Properties predicted by machine learning

Formula; Space group; Theory; Density [g/cm³]
Ba2V2O7; Imma; ML-DFT-HSE06; 4.81
Rh2Ti5; C2/c; ML-DFT-r2SCAN; 6.65
Sn3Ge3Bi2Te4S2; C2; ML-r2SCAN+rVV10; 6.45
DyZnGa8WAu; Fm-3; ML-DFT-r2SCAN; 8.99
La6NbO12; R-3; ML-DFT-r2SCAN; 6.10
GdCo5Sb; R-3; ML-DFT-r2SCAN; 8.98
CaCuCo4; F-43m; ML-DFT-r2SCAN; 6.91
Ca3YHf2As6; C2/m; ML-DFT-r2SCAN; 5.93